# Properties predicted by machine learning for real and hypothetical materials

Ca₂Ge₂Cl (No. 2)
functional: ML-r²SCAN
estimated bandgap: 0.0 eV